Values estimated by a neural network for materials that may not exist

We ran ML-r2SCAN+rVV10 on La4NiBi5 (Cmcm, #63) and found that its density is 8.6 g/cm³.
When MnHf (P-6m2, #187) is calculated with ML-DFT-r2SCAN, the density is 11 g/cm³.
We ran ML-DFT-HSE06 on ZnGa2SiN4 (P321, #150) and found that its density is 5.5 g/cm³.
We ran ML-DFT-r2SCAN on BaSr2Y6Sn8Pt24 (Pm) and found that its density is 13 g/cm³.